Estimates, from a fitted model

Columns: ML-estimated modulus of elasticity [GPa]; ML-estimated bulk modulus [gigapascals]; ML-estimated volume per atom V₀ [Å³]; ML-estimated formation enthalpy [eV atom⁻¹]
YNbAuC = 151 150 16.86 -0.58
TmNO$_{4}$ = 90 90 11.66 -1.77
KCuSi$_{2}$ = 41.9 29 26.7 0.03
NaTlSe$_{2}$ = 31.6 25 26.2 -0.66
Gd$_{0.9}$Sm$_{0.1}$Mn$_{2}$Ge$_{2}$ = 140 90 17.81 -0.55
Zr$_{2}$N$_{2}$Ir$_{3}$C$_{3}$ = 291 260 11.68 -0.50
Ta$_{0.8}$V$_{0.2}$C = 505 330 10.74 -0.69
Ta0.81V0.19C = 507 330 10.75 -0.69
Ta$_{3}$VMo = 186 210 16.77 -0.08
Ti$_{2}$Si$_{3}$Ge$_{2}$N$_{3}$ = 235 140 13.38 -0.74
Zr$_{2}$V$_{8}$C$_{9}$N = 404 240 10.19 -0.67
TiCo$_{3}$Pd = 211 190 12.63 -0.30
PbAg$_{5}$ = 67 80 18.50 0.02
SrPr2CuO5 = 153 120 14.18 -2.95
HfNbTaAgZrC$_{5}$ = 320 230 12.15 -0.59
EuBi = 48.6 41 34.8 -1.06
Ti0.69W0.31C = 520 290 10.26 -0.76
Gd$_{0.15}$Y$_{0.85}$Ni$_{3}$ = 156 130 14.56 -0.37
RbRh$_{5}$ = 168 140 17.54 0.10
Pd$_{6}$Co = 167 190 14.33 -0.03
Sm$_{2}$Hf$_{2}$Cr$_{2}$SnC$_{4}$ = 212 140 15.02 -0.59
NbSn$_{0.198}$C$_{0.792}$ = 307 220 12.94 -0.64
Ge0.64In0.36 = 55 57 22.2 0.04
orthorhombic Rh$_{3}$Ge (Pmmn, no. 59) = 220 240 13.78 -0.36
Ge2 Os2 Tb1 = 165 160 17.58 -0.47
Tb2VAsO8 = 143 130 13.25 -2.93
F$_{0.5}$I$_{1.5}$Ni = 31.1 21 25.4 -0.70
Ba$_{0.42}$Ni$_{4}$Sb$_{4.19}$Sn$_{7.81}$ = 106 80 22.5 -0.27
Fe$_{3.6}$Ge$_{0.4}$N$_{0.86}$ = 189 160 10.90 -0.10
Ge$_{0.8}$Co$_{6.32}$W$_{0.836}$Nb$_{0.044}$ = 244 210 11.63 -0.06
NaAg$_{3}$(RuO$_{3}$)$_{2}$ = 88 120 12.67 -0.88
Er1 Fe10 Ni2 = 174 140 13.07 -0.06